Output of a DFT surrogate for materials that may not exist:

Crystal	Space group	System	Method	Remark	Result
cubic Si(111) covered by tetragonal XeIF$_7$(110), fit 3	-	-	ML-r2SCAN+rVV10	this method failed a lab check	interfacial work of separation 3.11 J/m^2
monoclinic SrMgPF	C2, #5	Sr vacancy	ML-r2SCAN with HSE06 band edges	further charges may be stable	E(0/-1) - E$_{VBM}$ 0.44 eV
In$_{0.5}$Al$_{0.375}$Ga$_{0.125}$As/In$_{0.4375}$Al$_{0.5625}$As$_{0.875}$Sb$_{0.125}$, coherently strained to (001)-oriented InP	-	-	ML-HSE06 + spin-orbit coupling	this method failed a lab check	band offset CBM(In$_{0.4375}$Al$_{0.5625}$As$_{0.875}$Sb$_{0.125}$) − CBM(In$_{0.5}$Al$_{0.375}$Ga$_{0.125}$As) 0.22 eV
hexagonal Ba$_3$Sr$_3$Sb$_2$N$_2$	P6$_3$/mmc, #194	C dopant on a Sb site, at the chemical potential limit most favorable to the defect	ML-r2SCAN+rVV10 with HSE06 band edges	further charges may be stable	ΔH$_f$ (E$_F$ = E$_{VBM}$ + E$_g$/2) 3.53 eV
melt-quenched amorphous boron-carbon-nitrogen (8 at.% B, 86 at.% C and 6 at.% N, density 2.846 g/cm³)	-	-	ML-r2SCAN+rVV10	a learned potential made the glass	E$_{form}$ 0.50 eV per atom
Ga$_{0.8125}$In$_{0.1875}$As/GaP, coherently strained to (001)-oriented AlAs$_{0.125}$P$_{0.875}$	-	-	ML-HSE06 + spin-orbit coupling	this method failed a lab check	band offset VBM(In$_{0.1875}$Ga$_{0.8125}$As) − VBM(GaP) 0.71 eV
tetragonal La$_{11}$HfSn$_3$N$_7$	I$\bar{4}$2m, #121	(201) slab	ML-DFT-r2SCAN	-	surface energy per unit area 0.89 J/m^2
AsO2	Pnma	C on O's site, in the growth that favours it most	ML-r2SCAN+rVV10 with HSE06 band edges	further charges may be stable	ΔH$_f$ (E$_F$ = E$_{VBM}$ + E$_g$/2) 5.42 eV
tetragonal Cd$_4$BeS$_5$	I$\bar{4}$, #82	(210) slab	ML-RPBE	-	RPBE adsorption energy of H 1.28 eV
hexagonal Na$_3$Ca$_3$InP$_4$	P6$_3$mc, #186	(10$\bar{1}$0) slab	ML-r2SCAN+rVV10	-	ionisation energy 2.89 eV
monoclinic Cs$_4$Rb$_2$Ti$_2$Mn$_3$As$_6$O$_{25}$	P2$_1$/c, #14	-	ML-DFT-r2SCAN	-	formation energy per atom -2.01 eV per atom
amorphous Ge24Si21Ga12S43	-	-	ML-r2SCAN+D3	a learned potential made the glass	estimated energy gap excluding band tails 1.66 eV
HfTi2Al	Cmcm	-	ML-DFT-r2SCAN	-	unscreened plasma frequency 2.18 eV
GaP(001) contacted by Mo$_3$S$_4$	-	-	ML-DFT-r2SCAN	-	interfacial energy γ 0.81 J/m^2
cubic ZrTaOs$_2$	Pm$\bar{3}$m, #221	(210) slab	ML-DFT-r2SCAN	-	work function 3.95 eV
Yb3FeSi3	C2/m	Fe and Si on each other's sites, charge: 0	ML-DFT-r2SCAN	-	site-exchange energy for two neighboring atoms 1.60 eV